Output of a DFT surrogate for known or invented materials (not first-principles results):

Compound  Space group  Case  Method  Remark  Result
amorphous Sr65Si35 oxide  -  -  an ML model of a learned potential  -  dens. 3.92 g/cm^3
AlGaAs$_2$(001)–RhPb interface  -  -  ML-DFT (r2SCAN)  -  specific interfacial energy 0.61 J m-2
I-43d Y2C3(100) on F-43m CdS(100)  -  -  ML-r2SCAN+rVV10 with HSE06 band edges  this method failed a lab check  barrier height Φ$_{Bn}$ 0.09 eV
K$_2$LiAlH$_6$  R$\bar{3}$m, rhombohedral  Li-site Mg (MgLi)  ML-DD-RSH-CAM  further charges may be stable  transition level ε(1+/0) measured from the VBM 4.60 eV
NaBr(100) [Fm$\bar{3}$m]/InF$_3$(10$\bar{1}$1) [R$\bar{3}$c] interface, coincidence cell 2  -  -  ML-r2SCAN+rVV10 with HSE06 band edges  -  valence band offset of NaBr with respect to InF$_3$ 3.40 eV
LiAgCO$_3$  P2$_1$/c, monoclinic  missing O atom (VO)  ML-DD-RSH-CAM  further charges may be stable  transition level ε(1+/0) measured from the VBM 2.15 eV
ordered GeSe$_{0.75}$S$_{0.25}$  P$\bar{1}$, triclinic  Se-site F (FSe), defect formation energy minimized over growth conditions  ML-r2SCAN+rVV10 with HSE06 band edges  further charges may be stable  formation energy for E$_F$ in the middle of the band gap 1.28 eV
CaLa4Fe2  P-1  -  ML-DFT (r2SCAN)  -  ħω_p 1.55 eV